# Output of a DFT surrogate for possibly hypothetical materials (not simulated directly)

At the ML-r²SCAN+rVV10 with HSE06 band edges level, tetragonal cobalt distannide (101)/orthorhombic lanthanum yttrium oxide (100), coincidence cell 2 (remark: this method failed a lab check) shows an n-type Schottky barrier height of 2.98 eV.

According to ML-r²SCAN+rVV10 with HSE06 band edges, Cmcm TaB(010) on Ia-3 Dy2O3(110) (remark: this method failed a lab check; 4f levels left out) has an n-type Schottky barrier height of 1.15 eV.